Estimated by a model fitted to DFT

surrogate r2SCAN+rVV10 gives mullite-type Bi2Al4O9 (100) with a cubic RhSi (110) overlayer (remark: this method failed a lab check: work of separation) a work of separation of 0.43 J/m².
surrogate r2SCAN+rVV10 predicts that Fm-3m Cu(111) on I41/amd WB(001) has a work of separation of 3.96 J/m².
surrogate r2SCAN+rVV10 gives Pm-3m TmAu(110) on Fd-3m TiW(100) [bcc (100)] a work of separation of 2.91 J/m².
surrogate r2SCAN+rVV10 gives orthorhombic TlF3 (010) with a trigonal Tm2O2S (01-11) overlayer a work of separation of 1.32 J/m².
surrogate r2SCAN+rVV10 gives rhombohedral Ba2NF (10-14) with a face-centered cubic Au (100) overlayer (remark: this method failed a lab check: work of separation) a work of separation of 1.37 J/m².
surrogate r2SCAN+rVV10 predicts that hexagonal ZrNi3 (0001) with a tetragonal WSi2 (110) overlayer has a work of separation of 4.45 J/m².
surrogate r2SCAN+rVV10 gives R32 Ni3Se2(10-11) on Pm-3m PdCu3(100) a work of separation of 1.96 J/m².
surrogate r2SCAN+rVV10 predicts that tetragonal CuBSe2 (103) with a rhombohedral AlF3 (0001) overlayer has a work of separation of 0.64 J/m².
surrogate r2SCAN+rVV10 predicts that Pm-3m FeCo(110) on I4/mmm OsAl2(110) (remark: this method failed a lab check: work of separation) has a work of separation of 3.87 J/m².
surrogate r2SCAN+rVV10 gives Pm-3m TiRe(110) on P63/mmc TiSe(10-10) a work of separation of 3.06 J/m².
surrogate r2SCAN+rVV10 gives Cd (0001) deposited on Nb-terminated NbB2 (0001) (remark: this method has passed no lab check, and failed one on pairs that react) a work of separation of 3.21 J/m².
surrogate r2SCAN+rVV10 gives cubic BaSnO3 (100) with a rhombohedral CuAlO2 (01-12) overlayer a work of separation of 2.01 J/m².
surrogate r2SCAN+rVV10 gives monoclinic AlGa3N4 (010) [wurtzite (11-20)] with a tetragonal BaCu2O2 (100) overlayer a work of separation of 1.83 J/m².
surrogate r2SCAN+rVV10 gives P4/mmm CuAu(110) on Fd-3m LuIr2(111) a work of separation of 3.35 J/m².
surrogate r2SCAN+rVV10 predicts that P6222 NbSi2(10-10) on Im-3m Fe(110) has a work of separation of 4 J/m².
surrogate r2SCAN+rVV10 gives face-centered cubic Pt (111) with a monoclinic TaSe3 (10-1) overlayer a work of separation of 1.05 J/m².
surrogate r2SCAN+rVV10 gives hexagonal CaAgAs (10-10) with a cubic Nb3Pt (111) overlayer (remark: this method failed a lab check: work of separation) a work of separation of 2.98 J/m².
surrogate r2SCAN+rVV10 predicts that Fm-3m Pd(111) on Pm-3m Ti3AlN(111) has a work of separation of 5.28 J/m².
surrogate r2SCAN+rVV10 predicts that hexagonal Li3P (10-10) with a D03-ordered Fe3Al (110) overlayer (remark: this method failed a lab check: work of separation) has a work of separation of 1.18 J/m².
surrogate r2SCAN+rVV10 gives tetragonal Ba2Nb5O9 (001) with a tetragonal TiGa3 (001) overlayer a work of separation of 1.64 J/m².
surrogate r2SCAN+rVV10 predicts that F-43m TiPtGe(100) on P21/c As2Se3(010) has a work of separation of 1.1 J/m².
surrogate r2SCAN+rVV10 predicts that Fd-3m ZrW2(100) on P63/mcm Nb5N6(10-10) has a work of separation of 4.93 J/m².
surrogate r2SCAN+rVV10 predicts that orthorhombic Ca3GeO (121) with a body-centered cubic Nb (110) overlayer (remark: this method failed a lab check: work of separation) has a work of separation of 1.07 J/m².
surrogate r2SCAN+rVV10 predicts that hexagonal SrCuAs (11-20) with a cubic Laves phase MgCu2 (111) overlayer (remark: this method failed a lab check: work of separation) has a work of separation of 1.97 J/m².
surrogate r2SCAN+rVV10 predicts that hexagonal MoTe2 (0001) with a tetragonal BaNb7O9 (001) overlayer (remark: this method failed a lab check: work of separation) has a work of separation of 0.67 J/m².
surrogate r2SCAN+rVV10 gives orthorhombic AlGaN2 (100) [wurtzite (11-20)] with a hexagonal K3P (10-10) overlayer a work of separation of 0.74 J/m².
surrogate r2SCAN+rVV10 predicts that C2/m MgV2O6(001) on R-3c AlF3(10-14) has a work of separation of 0.76 J/m².
surrogate r2SCAN+rVV10 predicts that tetragonal AlInAs2 (100) [zincblende (110)] with a hexagonal Re (0001) overlayer (remark: this method failed a lab check: work of separation) has a work of separation of 2.49 J/m².
surrogate r2SCAN+rVV10 predicts that I4/mcm Zr2Si(001) on Im-3m Mo(100) has a work of separation of 4.55 J/m².
surrogate r2SCAN+rVV10 gives P4/mbm YB4(001) on I4/mcm Mo5Si3(100) a work of separation of 4.34 J/m².
surrogate r2SCAN+rVV10 predicts that P-6m2 WC(10-11) on Pm-3m Sr3SnO(100) has a work of separation of 1.96 J/m².
surrogate r2SCAN+rVV10 gives cubic LiCl (100) with a monoclinic Ta2Te3 (20-1) overlayer (remark: this method failed a lab check: work of separation) a work of separation of 0.2 J/m².